Estimated by a model fitted to DFT

Pd(100) [Fm$\bar{3}$m] on top of Pd$_{3}$B(010) [Pnma] was studied in ML-r2SCAN+rVV10, where its interfacial work of separation equals 3 J/m2. Within ML-r2SCAN+rVV10, P63/mmc NiSb(0001) on P63/mmc Ru(0001) is found to have an interfacial work of separation of 3.8 J/m2. Within ML-r2SCAN+rVV10, P63/mmc Zr(0001) on Pm-3m SrTl(111) is found to have an interfacial work of separation of 2.2 J/m2. TiSi$_{2}$(010) [Fddd] on top of GaS(0001) [P6$_{3}$/mmc] was studied in ML-r2SCAN+rVV10 (remark: this method failed a lab check: work of separation), where its interfacial work of separation equals 0.3 J/m2. Within ML-r2SCAN+rVV10, Mg$_{2}$Si(110) [Fm$\bar{3}$m] on top of AlInP$_{2}$(112) [P$\bar{4}$m2] [zincblende (110)] is found to have an interfacial work of separation of 1.1 J/m2. Within ML-r2SCAN+rVV10, Al(110) [Fm$\bar{3}$m] on top of Er(10$\bar{1}$1) [P6$_{3}$/mmc] is found to have an interfacial work of separation of 2.7 J/m2. Within ML-r2SCAN+rVV10, Fm-3m Rb2S(110) on P42/mnm MnF2(100) is found to have an interfacial work of separation of 0.7 J/m2. Within ML-r2SCAN+rVV10, Zr(0001) on a Mo-terminated Mo$_{3}$Si(001) substrate (remark: this method has passed no lab check, and failed one on pairs that react) is found to have an interfacial work of separation of 4.1 J/m2. TaRu(101) [P4/mmm] on top of TbVO$_{4}$(100) [I4$_{1}$/amd] was studied in ML-r2SCAN+rVV10 (remark: this method failed a lab check: work of separation), where its interfacial work of separation equals 2 J/m2. FePt(001) [P4/mmm] on top of NdCd(100) [Pm$\bar{3}$m] was studied in ML-r2SCAN+rVV10, where its interfacial work of separation equals 4.4 J/m2. SiC(110) [F$\bar{4}$3m] on top of Na$_{2}$HgO$_{2}$(001) [I4/mmm] was studied in ML-r2SCAN+rVV10, where its interfacial work of separation equals 0.9 J/m2. Within ML-r2SCAN+rVV10, CoGa$_{3}$(100) [P4$_{2}$/mnm] on top of Cu$_{2}$SnTe$_{3}$(010) [Imm2] is found to have an interfacial work of separation of 1.3 J/m2. Within ML-r2SCAN+rVV10, TiSi$_{2}$(021) [Cmcm] on top of CoSi$_{2}$(110) [Fm$\bar{3}$m] is found to have an interfacial work of separation of 3.1 J/m2. LaMg$_{3}$(110) [Fm$\bar{3}$m] on top of Au(110) [Fm$\bar{3}$m] was studied in ML-r2SCAN+rVV10, where its interfacial work of separation equals 3.3 J/m2. LaPb$_{3}$(110) [Pm$\bar{3}$m] on top of GeTe(11$\bar{2}$0) [R3m] was studied in ML-r2SCAN+rVV10 (remark: this method failed a lab check: work of separation), where its interfacial work of separation equals 0.9 J/m2. ZrO$_{2}$(110) [P2$_{1}$/c] on top of KLaTe$_{2}$(10$\bar{1}$1) [R$\bar{3}$m] was studied in ML-r2SCAN+rVV10, where its interfacial work of separation equals 0.6 J/m2. Within ML-r2SCAN+rVV10, LuRh$_{2}$(100) [Fd$\bar{3}$m] on top of Hf$_{3}$Ge(100) [P4$_{2}$/n] is found to have an interfacial work of separation of 4.7 J/m2. Pnnm CrB4(001) on Pm-3m NbIr3(111) was studied in ML-r2SCAN+rVV10, where its interfacial work of separation equals 4.8 J/m2. Within ML-r2SCAN+rVV10, Nb$_{3}$Sn(100) [Pm$\bar{3}$n] on top of Ba$_{3}$SnO(100) [Pm$\bar{3}$m] is found to have an interfacial work of separation of 2.2 J/m2. Within ML-r2SCAN+rVV10, Mo(110) [Im$\bar{3}$m] on top of ScNiSb(110) [F$\bar{4}$3m] (remark: this method failed a lab check: work of separation) is found to have an interfacial work of separation of 3.6 J/m2. Cmmm Nb5B6(010) on P4/mbm Nb3B2(100) was studied in ML-r2SCAN+rVV10, where its interfacial work of separation equals 5.6 J/m2. Within ML-r2SCAN+rVV10, NbIr$_{3}$(110) [Pm$\bar{3}$m] on top of BiAlO$_{3}$(11$\bar{2}$0) [R3c] (remark: this method failed a lab check: work of separation) is found to have an interfacial work of separation of 3.4 J/m2. Within ML-r2SCAN+rVV10, Ni(001) on an ε-TaN-structured TaN(10$\bar{1}$1) substrate (remark: this method has passed no lab check, and failed one on pairs that react) is found to have an interfacial work of separation of 3.8 J/m2. Gd$_{2}$BiO$_{2}$(101) [I4/mmm] on top of CoAl(100) [Pm$\bar{3}$m] was studied in ML-r2SCAN+rVV10, where its interfacial work of separation equals 2.6 J/m2. Ce(001) on an IrSi(011) substrate was studied in ML-r2SCAN+rVV10 (remark: this method has passed no lab check, and failed one on pairs that react), where its interfacial work of separation equals 3.7 J/m2. Within ML-r2SCAN+rVV10, Pnma HfSi(110) on F-43m SiC(110) (remark: this method failed a lab check: work of separation) is found to have an interfacial work of separation of 3 J/m2. P21/c Ba3P14(010) on Fm-3m KBr(100) was studied in ML-r2SCAN+rVV10, where its interfacial work of separation equals 0.2 J/m2. Within ML-r2SCAN+rVV10, Nd$_{2}$O$_{2}$Te(103) [I4/mmm] on top of Sr$_{2}$Ta$_{2}$O$_{7}$(010) [Cmcm] is found to have an interfacial work of separation of 0.9 J/m2. Ca(111) on Si-ended Mo3Si(110) (A15 structure) was studied in ML-r2SCAN+rVV10 (remark: this method has passed no lab check, and failed one on pairs that react), where its interfacial work of separation equals 2.4 J/m2. Within ML-r2SCAN+rVV10, I4/mmm SrGa4(101) on P63/mmc Mo2GaC(0001) is found to have an interfacial work of separation of 3.7 J/m2. Ti$_{4}$O$_{5}$(001) [I4/m] on top of GaN(100) [F$\bar{4}$3m] was studied in ML-r2SCAN+rVV10 (remark: this method failed a lab check: work of separation), where its interfacial work of separation equals 4.3 J/m2. Pbcn Mo2C(010) on P42/mnm MgF2(110) was studied in ML-r2SCAN+rVV10 (remark: this method failed a lab check: work of separation), where its interfacial work of separation equals 0.9 J/m2.